Estimates, from a fitted model

# ML-estimated bandgap [eV]; ML-estimated formation enthalpy [eV/atom]; ML-estimated bulk modulus K [GPa]
P4Ag2O11 is 4.9 -2.01 49
Nd4I3O4 is 4.2 -3.09 44
CaTaSO2 is 1.6 -2.75 120
Ba2GdInO0.04Te4.96 is 1.4 -1.48 31
tantalum indium copper telluride Ta2InCu3Te11 is 0.57 -0.29 27
Rb2NaVS4 is 2.2 -1.25 19
gallium aluminum chloride Ga0.95Al0.05Cl2 is 4.6 -1.35 13
tin bismuth telluride Sn4Bi2Te7 is 0.23 -0.30 35
barium europium magnesium antimonide Ba0.6Eu0.4Mg2Sb2 is 0.69 -0.87 35
copper lead selenide Cu4PbSe3 is 0.8 -0.23 53
CePdCl3O7 is 2.2 -0.92 23
lanthanum bismuth sulfide La1.07Bi0.93S3 is 1.0 -1.44 60
RbCa2AuBr2O3 is 3.3 -2.03 32
Cd0.96Y0.04O is 2.7 -1.43 140
In0.14Ga0.86Sb0.866As0.134 is 0.59 -0.21 58
Na2CaMn(VO4)2 is 2.1 -2.56 76
RhH6C3O9 is 4.0 -1.12 17
zinc magnesium gallium oxide Zn0.43Mg0.57Ga2O4 is 4.8 -2.38 190
Ag3Bi6Se10I (space group Pnma) is 0.53 -0.30 45
calcium iron tungsten oxide Ca6Fe5W4O24 is 1.7 -2.50 130
strontium indium oxide Sr5In6O14 is 3.3 -2.37 120
Gd0.7Er2.3InS6 is 1.9 -1.93 80
Ti0.98Bi0.02Se2 is 0.05 -1.20 38
thallium dysprosium oxide TlDyO2 is 2.6 -2.61 90
Ba2NF (space group Fm-3m) is 2.0 -2.00 50
cesium cadmium chloride CsCd2Cl3 is 3.6 -1.44 19
Cs3Sb0.27Bi1.73Cl9 is 3.0 -1.62 14
Sn0.04OPb0.96 is 2.3 -1.16 26
Ag4Ir3Sn3RhO14 is 1.7 -1.08 150
PdNb2O0.2S3.8Se2 is 0.79 -0.89 52
Cs2Si0.15Ti0.85F6 is 5.5 -3.44 20
B2Mg2Te5 (space group P41212) is 1.9 -0.39 34